Q: What does ML-DFT-r2SCAN give for the Re3Fe–amorphous HfO2 interface (remark: a learned potential made the glass)?
A: The rigid work of separation is 2.75 J/m^2.

Task: estimate the ML-DFT-HSE06 result for CuB11S12O54 in P1, #1.
Answer: estimated band-gap energy 2.31 eV

Q: What does ML-HSE06 with spin–orbit coupling give for Al0.1875Ga0.8125N/In0.3125Al0.1875Ga0.5N on ZnO(0001) (remark: this method failed a lab check)?
A: The VBO (Al0.1875Ga0.8125N relative to In0.3125Al0.1875Ga0.5N) is -0.22 eV.

Task: estimate the ML-r2SCAN+rVV10 result for the NiCl2O6 bilayer (remark: this method failed a lab check).
Answer: reversible work of separation per unit interface area 0.256 J/m^2

Q: What does ML-DFT-HSE06 give for Gd on Cs's site in CsGdCdSe3 in Cmcm (remark: further charges may be stable)?
A: The (+/0) defect level above the top of the valence band is 2.24 eV.

Task: estimate the ML-r2SCAN+rVV10 result for a-Zn15Hf13In6.3Si5.1O60.6 (remark: a learned potential made the glass).
Answer: ρ 6.83 g/cc

Task: estimate the ML-DFT-r2SCAN result for the (321) face of Ga2Y5Te in I4/mcm, #140.
Answer: r2SCAN-calculated adsorption energy E_ads for OOH 0.90 eV

Task: estimate the ML-DFT-r2SCAN result for SnZrF6 in R-3, #148 (remark: without LO-TO splitting).
Answer: highest phonon wavenumber at q = 0 (without LO–TO splitting) 573 1/cm

Q: What does ML-PBEsol+U give for Zn4Mg5O9 in Cmc21, #36?
A: The high-frequency relative permittivity is 3.54.

Task: estimate the ML-r2SCAN+rVV10 result for Zn6Y in Pm-3m, #221.
Answer: estimated band-gap energy 0.00 eV

Task: estimate the ML-DFT-r2SCAN result for KNpO5C in P63/mmc, #194.
Answer: estimated band-gap energy 1.73 eV

Q: What does ML-r2SCAN+rVV10 give for hexagonal MoTe2(0001) on OsBi2(010) [Pnnm] (remark: this method failed a lab check)?
A: The work of separation (WoS) is 0.33 J/m^2.

Task: estimate the ML-RPBE result for the (011) face of AlGaZnTa in Pmmm, #47.
Answer: C adsorption energy (RPBE) 2.33 eV

Task: estimate the ML-r2SCAN+U result for WVScO6 in P42nm, #102.
Answer: ΔE_f -2.82 eV atom⁻¹

Q: What does ML-r2SCAN+rVV10 give for Mg6Se7 in P-3m1 (remark: without LO-TO splitting)?
A: The highest phonon wavenumber at q = 0 (without LO–TO splitting) is 327 1/cm.

Q: What does ML-DFT-r2SCAN give for Mn4Rh13La6 in Im-3m, #229 (remark: without LO-TO splitting)?
A: The highest phonon wavenumber at q = 0 (without LO–TO splitting) is 221 1/cm.

Q: What does ML-r2SCAN on a learned potential's paths give for Si diffusion via vacancies in Ga5Si2Mo2Rh in P21, #4 (path: the easiest)?
A: The diffusion energy barrier is 1.42 eV.

Task: estimate the ML-DFT-r2SCAN result for Y3InTe6 in Cmc21.
Answer: direction-averaged phonon thermal conductivity of the isotopically pure crystal at 300 K from the Boltzmann transport equation with r2SCAN 1.33 W/(m K)

Task: estimate the ML-DFT-r2SCAN result for the (010) face of ordered Cd0.25Zn0.75InGeN3 in P1, #1.
Answer: surface energy γ 1.58 J/m^2

Q: What does ML-HSE06 with spin–orbit coupling give for In0.3125Ga0.6875As/In0.5Al0.5As on InP(001) (remark: this method failed a lab check)?
A: The CBO (In0.5Al0.5As relative to In0.3125Ga0.6875As) is 0.49 eV.

Task: estimate the ML-r2SCAN+rVV10 result for the (100) face of BiAgS2 in I41/amd, #141.
Answer: ionization potential 4.59 eV

Task: estimate the ML-r2SCAN+rVV10 result for Ag2GeTeSe2 in Imm2, #44.
Answer: electron effective mass m* 0.083 m_e

Task: estimate the ML-DFT-r2SCAN result for VO5Sn in Cc, #9.
Answer: high-frequency relative permittivity 4.19

Q: What does ML-DFT-r2SCAN give for Rh2CoCr in Pmmm, #47?
A: The shear modulus of elasticity is 112 GPa.